Estimates, from a fitted model

# ML-estimated enthalpy of formation [eV per atom]
MnCu5 is 0.01
GeB2H2O4 is -1.7
SeBr2O6 is -0.23
La6GeTe10 is -1.6
Ti4Sn is -0.30
VCl is -1.2
In4Mo2SeS9 is -0.73
DyAg15As4S17Br4 is -0.33